Estimated by a model fitted to DFT

Formula, Space group, Case, Theory, Result
GaSb, F-43m, "Pd on interstitial sites [+2], zinc-blende", estimated r2SCAN, kinetic barrier to long-range diffusion 0.7 eV
HfO2, -, "N_i^-3, monoclinic", ML-predicted HSE06, rate-limiting migration barrier 2.28 eV
Si2N2O, Cmc21, "B migration by the interstitial mechanism, orthorhombic, charge +1", ML-predicted HSE06, activation energy for migration 1.62 eV
Sc2O3, -, "W_Sc bound to a nearest-neighbour Sc vacancy carrying total charge -2, bixbyite", estimated HSE06, long-range migration barrier 3.09 eV